{"compound": "NbGa3 contact on Ga2AsSb(001)", "method": "ML-r2SCAN with HSE06 band edges", "remark": "this method failed a lab check", "electron barrier [eV]": 0.15}